Rough figures, taken from calculations and perturbed at random

We ran approximate HSE06 on the Si_Hf-V_O complex in monoclinic HfO2 and found that its binding energy of the +2 complex is 1.37 eV.
We ran approximate HSE06 on the 1NN complex of C at a site normally held by S with one Se atom in place of a host S atom in bulk 2H-MoS2 (remark: C_S–Se_S(-2) has its parts in two layers) and found that its pair binding energy (C_S(-2) + Se_S(0) → C_S–Se_S(-2)) is -0.16 eV.
When a nearest-neighbor pair of Zr replacing an Al atom and substitutional Y on the Al sublattice in alpha-Al2O3 (R-3c) is calculated with approximate HSE06, the binding energy (positive if they attract) (Y_Al(0) + Zr_Al(0) → Y_Al–Zr_Al(0)) is 0.6 eV.
When carbon on the oxygen site next to an extra, interstitial fluorine atom in alpha-quartz SiO2 (P3221) is calculated with approximate HSE06 (remark: C_O–F_i can rearrange into a lower defect; F_i can rearrange into a lower defect), the complex binding energy, C_O(+2) + F_i(-1) → C_O–F_i(+1) is 5.03 eV.
We ran approximate HSE06 on a single Al atom replacing La immediately neighbouring a single H interstitial in hexagonal La2O3 and found that its binding energy (positive if they attract) (Al_La(0) + H_i(-1) → Al_La–H_i(-1)) is 0.65 eV.
We ran approximate HSE06 on Al on Hf's site next to Sr on Hf's site in Hf0.5Zr0.5O2 in hafnia's polar orthorhombic form, with Hf and Zr in alternate (001) planes (remark: the host may rearrange around Al_Hf–Sr_Hf(-1)) and found that its charge-conserving binding energy for Al_Hf(-1) + Sr_Hf(0) → Al_Hf–Sr_Hf(-1) is 1.73 eV.
We ran approximate HSE06 on C on Ga's site next to Cd on Ga's site in hexagonal GaN and found that its binding energy (positive if they attract) (C_Ga(+1) + Cd_Ga(-1) → C_Ga–Cd_Ga(0)) is 0.22 eV.
We ran approximate HSE06 on a nearest-neighbor pair of an O_i interstitial and an O interstitial in beta-Si3N4 (remark: O_i–O_i(-4) may not be converged; O_i–O_i can rearrange into a lower defect; the host may rearrange around O_i(-2)) and found that its binding energy (Fermi level at the conduction band's bottom) is -1.08 eV.
We ran approximate HSE06 on a nearest-neighbor pair of a V_Ge vacancy and F substituting for O in α-quartz GeO2 (P3121) (remark: F_O–v_Ge can rearrange into a lower defect; v_Ge can rearrange into a lower defect) and found that its binding energy (positive if they attract) (between neutral defects) is 4.62 eV.
We ran approximate HSE06 on a nearest-neighbor pair of tellurium in place of one arsenic atom and silicon on the gallium site in ZB GaAs and found that its E_B (neutral) is -0.34 eV.
When B on the Si site paired with a F atom at an interstitial site in SiGe, ordered as zinc blende (the real alloy is random) is calculated with approximate HSE06 (remark: B_Si–F_i(0) can rearrange into a lower defect; B_Si–F_i can rearrange into a lower defect; B_Si(-1) can rearrange into a lower defect; F_i(+1) can rearrange into a lower defect; F_i can rearrange into a lower defect), the binding energy when E_F lies at the valence band's top is 0.63 eV.
We ran approximate HSE06 on In substituting for Ga next to Zn on the Ga sublattice in β-Ga2O3 and found that its binding energy of the neutral pair is 0.24 eV.
When the Al_Ga-N_O pair in InGaZnO4 (P2/m) (an ordered alloy) is calculated with approximate HSE06, the complex binding energy for total charge -1 is -0.59 eV.
We ran approximate HSE06 on the 1NN complex of the Cr interstitial with C on the Si sublattice in silicon and found that its binding energy in the neutral charge state is 0.22 eV.
When the C_Si-S_C pair in 4H-SiC (P63mc) is calculated with approximate HSE06 (remark: C_Si–S_C can rearrange into a lower defect), the binding energy with the Fermi level at mid-gap is 0.95 eV.
When the Hf_Al-Y_Al complex in wurtzite AlN (P63mc) is calculated with approximate HSE06, the reaction energy gain for Hf_Al(0) + Y_Al(0) → Hf_Al–Y_Al(0) is 0.42 eV.